Properties predicted by machine learning.

compound, symmetry, functional, remark, result
HfTiS₆ homobilayer, -, ML-r2SCAN+rVV10, this method failed a lab check, work of separation W_sep 0.33 J/m²
Tb₂Nb₂O₇ (terbium niobium oxide), "P-1, no. 2", ML-r2SCAN+U, -, bulk modulus B0 134 GPa
TaB₂/Ga₂AsSb (001) Schottky junction, -, ML-r2SCAN with HSE06 band edges, this method failed a lab check, barrier height ΦBn 0.1 eV
single-layer Bi₂Te₃ in contact with Pd (100), -, ML-r2SCAN+rVV10, -, unrelaxed work of separation W_sep 2.4 J/m²
CaZnSe₂ (calcium zinc selenide), "P-4m2, no. 115", ML-r2SCAN, -, optical dielectric constant calculated with r2SCAN 5.1
BP3O6N2, C2, ML-r2SCAN, -, optical dielectric constant calculated with r2SCAN 2.9
glassy Ca₃₄H₂₆Cu₂₃Si₁₇ (mass density 2.007 g cm⁻³), -, ML-r2SCAN+rVV10, a learned potential made the glass, energy of formation from the elements -0.3 eV atom⁻¹
Tc₃Ag gate on a-ZrO₂, -, ML-r2SCAN, a learned potential made the glass, unrelaxed work of separation 1.2 J/m²
NaAlMo₂O₈ (sodium aluminum molybdenum oxide), "C2/c, no. 15", ML-HSE06, -, estimated bandgap energy 5.4 eV
Ba₃Hg₂Rh₅F₃₀ (barium mercury rhodium fluoride), "Immm, no. 71", ML-r2SCAN, -, rigidity modulus 17 GPa
K₃LiU₃S₈ (potassium lithium uranium sulfide), "R-3m, no. 166", ML-HSE06+D3, -, estimated bandgap energy 2.3 eV
CsTl₁₀Bi₃Se₁₁ (cesium thallium bismuth selenide), "C2/c, no. 15", ML-HSE06, -, electronic contribution to the dielectric constant 12